Calculated results with some random noise added

approximate HSE gives a scandium–lithium defect pair (Sc$_{\mathrm{Hf}}$–Li$_{\mathrm{i}}$) in monoclinic hafnia (P2$_1$/c, monoclinic) (remark: some electrons of Sc_Hf–Li_i(-1) may be the host's own) an E$_{bind}$ (positive = bound) for (Sc$_{\mathrm{Hf}}$–Li$_{\mathrm{i}}$)$^{1-}$ formed from Sc$_{\mathrm{Hf}}^{1-}$ + Li$_{\mathrm{i}}^{0}$ of 0.27 eV.
approximate HSE predicts that an yttrium–yttrium defect pair (Y$_{\mathrm{Hf}}$–Y$_{\mathrm{Hf}}$) in ordered Hf$_{0.5}$Zr$_{0.5}$O$_2$ (Pc, monoclinic) (alloy in an ordered configuration) (remark: the host may rearrange around Y_Hf–Y_Hf(+2); the host may rearrange around Y_Hf(+1)) has an E$_{bind}$ (positive = bound) for (Y$_{\mathrm{Hf}}$–Y$_{\mathrm{Hf}}$)$^{2+}$ formed from Y$_{\mathrm{Hf}}^{1+}$ + Y$_{\mathrm{Hf}}^{1+}$ of 0.23 eV.
approximate HSE predicts that an oxygen–phosphorus defect pair (O$_{\mathrm{C}}$–P$_{\mathrm{C}}$) in 4H-silicon carbide has an E$_{bind}$ (positive = bound) for (O$_{\mathrm{C}}$–P$_{\mathrm{C}}$)$^{1+}$ formed from O$_{\mathrm{C}}^{0}$ + P$_{\mathrm{C}}^{1+}$ of 1.29 eV.
approximate HSE gives a carbon–germanium defect pair (C$_{\mathrm{Si}}$–Ge$_{\mathrm{Si}}$) in quartz (silica) (P3$_2$21, trigonal) an E$_{bind}$ (positive = bound) for (C$_{\mathrm{Si}}$–Ge$_{\mathrm{Si}}$)$^{1+}$ formed from C$_{\mathrm{Si}}^{1+}$ + Ge$_{\mathrm{Si}}^{0}$ of 0.02 eV.